These calculated values have been blurred a little, so none is exact.

Approximate r2SCAN+rVV10 with HSE06 band edges predicts the valence band lineup (HfO2 measured from BaZnO2) for cubic HfO2(111) on top of trigonal BaZnO2(0001) to be about -1.96 eV.
Approximate r2SCAN meta-GGA | the Be_Ga-N_O complex in β-Ga2O3 (C2/m, No. 12) | E(d = 4.41 Å) − E(nearest pair) for q = -2 (lowest found) | about -0.6 eV
Approximate HSE06 hybrid DFT puts the binding energy of the complex for Fermi energy at the conduction band edge (> 0 is attractive) for Te on As's site next to a vacancy of Al in zinc-blende AlAs (F-43m) (remark: v_Al can rearrange into a lower defect) at about 1.48 eV.
Entry for silicon contacted by amorphous Ti0.50Si0.50 (wide sample 7) with S in place of Si at site 8 of plane 4 (4 neighboring Si atoms): approximate r2SCAN (VASP, relaxed) electron SBH shift = -0.4 eV.
Modelling a Mo0.25W0.75Te2/WSe2 van der Waals heterostructure with approximate r2SCAN+rVV10 with HSE06 band edges, one finds that the conduction band lineup (Mo0.25W0.75Te2 measured from WSe2) is -0.16 eV.
In this work, the energy of the highest-lying transition state in which the impurity atom moves for migration of the Al_Sn–Va_Sn pair in rutile SnO2 (q=-5) (remark: The guest and the vacancy have formal charges of one sign, so they may repel, and be kept together only by the definition) at the approximate r2SCAN meta-GGA level is about 2.16 eV.
For Al in place of Ge or Si at the interface of Ge on Si(001) (0.84×10¹⁴ per cm²), approximate r2SCAN meta-GGA gives the dopant segregation energy (interface minus Ge bulk) as -0.02 eV.
Estimated valence band lineup (ZrO2 measured from LaAlO3) for tetragonal ZrO2(100) on top of rhombohedral LaAlO3(01-12) (approximate r2SCAN+rVV10 with HSE06 band edges): -0.95 eV.
The approximate r2SCAN+rVV10 value of the work of interfacial separation for monoclinic ZrO2(110)/β-Lu2Si2O7(110) is about 1.6 J/m².
For cubic Dy2O3(110) on top of orthorhombic perovskite NaMgF3(001) (remark: 4f levels left out), we find the approximate r2SCAN+rVV10 with HSE06 band edges conduction band lineup (Dy2O3 measured from NaMgF3) to be -0.69 eV.
Within the approximate r2SCAN (Ansatz, unrelaxed) approximation, the impurity segregation energy from the bulk for silicon contacted by amorphous Ti0.50Si0.50 (wide sample 3) with Al in place of Si at site 3 of plane 4 (4 neighboring Si atoms) takes the value about -1.05 eV.
Question: For Ga on Zr's site next to Ti on Zr's site in monoclinic ZrO2 (P21/c), what is the E(d = 4.56 Å) − E(nearest pair) for q = -1 (lowest found) in approximate r2SCAN meta-GGA? Answer: about -0.18 eV.
The approximate HSE06 hybrid DFT data give the binding energy of the complex for neutral pair from neutral constituents (> 0 is attractive) for Al on Si's site next to B on C's site in 3C-SiC (F-43m) (remark: Al_Si(0) may not be converged) as 0.91 eV.
Approximate HSE06 hybrid DFT puts the conduction band lineup (Si0.5Ge0.5 measured from Si) for the heterojunction formed by Si0.5Ge0.5 on (110)-oriented Si (remark: the alloy is an ordered stand-in) at 0.0 eV.
The approximate r2SCAN with hybrid band edges functional places the valence band lineup (WSe2 measured from Ga2O3) for the amorphous Ga2O3/monolayer WSe2 insulator-semiconductor interface (remark: a learned potential made the glass; this method failed its lab check) at about 3.6 eV.
The predicted metastable (−/0) defect level below the bottom of the conduction band for the Cu_Ga-Va_As complex in zinc-blende GaAs (F-43m, No. 216), using approximate HSE06 hybrid DFT, is 0.92 eV.
We consider the Si_Hf-Y_Hf complex in baddeleyite-type HfO2, for which the approximate HSE06 hybrid DFT binding energy of the complex for Fermi energy at mid-gap (> 0 is attractive) is about 0.63 eV.
For the (0/+) defect level below the bottom of the conduction band of the C_Ga-Va_Ga complex in hexagonal GaN, approximate HSE06 hybrid DFT yields about 2.28 eV.
